Calculated results with some random noise added

antiferrodistortive SrTiO3, 1NN complex of the Sr monovacancy with the Sc_Ti substitutional defect / approximate HSE06 (remark: sensitive to the host's soft mode; the perfect host can distort, which the reference lacks) / binding energy (positive if they attract) (Fermi level at the conduction band's bottom) -0.11 eV
sapphire (Al2O3), Ge_Al-Zr_Al complex / approximate HSE06 / binding energy (positive if they attract) (between neutral defects) 2.4 eV
2H-WS2 (P63/mmc), N on S's site next to Re on W's site / approximate HSE06 (remark: the donor level of Re_W is probably too deep) / neutral binding energy 1.32 eV
hexagonal La2O3, silicon on the lanthanum site beside aluminum at a lanthanum site / approximate HSE06 / binding energy (positive if they attract) (Al_La(0) + Si_La(-1) → Al_La–Si_La(-1)) 0.67 eV
beta-Ga2O3, one S atom in place of a host O atom directly beside a vacancy left by a missing O atom / approximate HSE06 / binding energy for S_O(0) + v_O(+2) → S_O–v_O(+2) 0.28 eV
zinc-blende BN, Be_B substitution next to Si replacing a B atom / approximate HSE06 / binding energy (positive if they attract) (Fermi level at mid-gap) 0.93 eV
HfZrO4 (Pc), 1NN complex of a single Ga atom replacing Hf with a single Ti atom replacing Hf, an ordered alloy / approximate HSE06 / binding energy (positive if they attract) (Ga_Hf(0) + Ti_Hf(0) → Ga_Hf–Ti_Hf(0)) 0.49 eV
2H-MoS2, Cl on S's site next to W on Mo's site / approximate HSE06 / binding energy for E_F pinned at the conduction band's bottom -0.35 eV
2H-AlN, V_Al defect and one Zr atom in place of a host Al atom on neighbouring sites / approximate HSE06 (remark: v_Al can rearrange into a lower defect) / Fermi-level-dependent binding energy at mid-gap 2.45 eV
zinc-blende SiGe, As on the Si sublattice directly beside an interstitial O atom, an ordered alloy / approximate HSE06 (remark: As_Si–O_i(+1) can rearrange into a lower defect) / binding energy (positive if they attract) (As_Si(+1) + O_i(0) → As_Si–O_i(+1)) -0.11 eV
β-Si3N4, B on Si's site next to Ge on Si's site / approximate HSE06 / neutral complex dissociation energy 0.52 eV
diamond cubic Si (Fd-3m), Pt in place of one Si atom next to interstitial O / approximate HSE06 / binding energy (positive if they attract) (Pt_Si(-1) + O_i(0) → Pt_Si–O_i(-1)) 0.71 eV
hafnon (HfSiO4), Si_Hf substitutional defect immediately neighbouring a single Si atom replacing Hf / approximate HSE06 (remark: the host may rearrange around Si_Hf(+2)) / complex binding energy for total charge +3 1.56 eV
zinc-blende AlAs, O occupying one As site next to interstitial H / approximate HSE06 / pair binding energy for a Fermi level at the valence band's top 0.47 eV
zinc-blende ZnSe (F-43m), Cl occupying one Se site immediately neighbouring the Se vacancy / approximate HSE06 / reaction energy gain for Cl_Se(+1) + v_Se(+2) → Cl_Se–v_Se(+3) -1.23 eV
wurtzite GaN, In replacing a Ga atom paired with a vacancy on the Ga site / approximate HSE06 (remark: In_Ga–v_Ga can rearrange into a lower defect) / binding energy for all-neutral constituents -0.2 eV
CuAu-I ordered InGaAs2 (P-4m2), Si on Ga's site next to a vacancy of In, an ordered alloy / approximate HSE06 (remark: Si_Ga–v_In can rearrange into a lower defect; v_In can rearrange into a lower defect) / binding energy with pair and constituents neutral 1.29 eV
diamond-cubic Ge, As at a site normally held by Ge and the Bi-on-Ge substitution side by side / approximate HSE06 / binding energy for E_F pinned at mid-gap -0.13 eV
4H-SiC, vacancy of Si next to interstitial H / approximate HSE06 (remark: v_Si–H_i can rearrange into a lower defect; v_Si can rearrange into a lower defect) / defect-pair binding energy for v_Si(-1) + H_i(-1) → v_Si–H_i(-2) 3.33 eV
zircon (ZrSiO4), V_Zr-H_i complex / approximate HSE06 (remark: the host may rearrange around v_Zr–H_i(0); the host may rearrange around v_Zr(0)) / binding energy (positive if they attract) (between neutral defects) 5.48 eV
rutile GeO2 (P42/mnm), interstitial H atom and As occupying one Ge site side by side / approximate HSE06 / binding energy for E_F pinned at the conduction band's bottom 0.7 eV
InGaZnO4 (P2/m), nearest-neighbor pair of Si on the Ga site and F in place of one O atom, an ordered alloy / approximate HSE06 / pair binding energy at total charge +2 -0.05 eV
monoclinic HfO2, Sc on Hf's site next to Si on Hf's site / approximate HSE06 / equilibrium binding energy at mid-gap 0.35 eV
2H-WSe2, Cl_Se-Re_W pair / approximate HSE06 (remark: the donor level of Re_W is probably too deep) / binding energy of the complex formed via Cl_Se(+1) + Re_W(0) → Cl_Se–Re_W(+1) 0.18 eV